## niobium metal in P6/mmm, dilute Sb dopant
ML-DFT (r2SCAN) results
heat of solution from its element: -1.08 eV

## interface of GaAsP (P fraction 0.0625) with AlGaAs (Al fraction 0.1875), pseudomorphic on GaSb(110)
ML-HSE06 + spin-orbit coupling results
remark: this method failed a lab check
hole barrier from the first layer into the second: 0.09 eV

## BaAl2Ti3O10 in P-1
ML-DFT (r2SCAN) results
shear modulus: 67 GPa

## FeGaWB metallic glass (atomic ratio Fe:Ga:W:B = 51:12:8:29)
ML-DFT (r2SCAN) results
remark: a learned potential made the glass
formation energy: 0.03 eV/atom

## Dy<sub>4</sub>As<sub>7</sub> in Pc, neutral arsenic-site vacancy (V<sub>As</sub>), As-rich
ML-DFT (r2SCAN) results
defect formation energy: 0.79 eV

## TaMg<sub>5</sub>N<sub>4</sub> in P2/m, (001)-oriented surface
ML-DFT (r2SCAN) results
surface energy: 0.78 J/m2

## Sn in Fd-3m, dilute Y solute
ML-DFT (r2SCAN) results
heat of solution from its element: 0.08 eV

## a-Hf–Pb–Al–O (15.8 at.% Hf, 13.4 at.% Pb, 10.3 at.% Al and 60.5 at.% O)
ML-r²SCAN+rVV10 results
remark: a learned potential made the glass
formation energy: -2.91 eV/atom